# Values estimated by a neural network

Crystal; Theory; Remark; Work of separation (WoS) [J/m^2]
Rh(111)–NiGe(210) (MnP type) interface; ML-r2SCAN+rVV10; this method failed a lab check; 3.41
CuPd(110)–LaAlO3(10−14) (rhombohedral perovskite type) interface; ML-r2SCAN+rVV10; this method failed a lab check; 1.38
Sn(100)–V-terminated V2AlC(0001) (211 MAX type) interface; ML-r2SCAN+rVV10; this method failed a lab check; 3.36
Cr(110)–ZrO2-terminated BaZrO3(001) (cubic perovskite type) interface; ML-r2SCAN+rVV10; this method failed a lab check; 1.60